* triclinic Cd2 La2 Mg2 O5 S5 Y2 in P$\bar{1}$: ML-r2SCAN high-frequency dielectric constant 5.2
* monoclinic Ba1 Bi2 Co1 S5 in Cm: ML-HSE06 high-frequency dielectric constant 7.9
* C8H14O4 in I-4: ML-r2SCAN electronic part of the relative permittivity at the r²SCAN level 2.3
* tetragonal Be1 C2 F3 Sc3 in I422: ML-r²SCANh high-frequency dielectric constant 6.3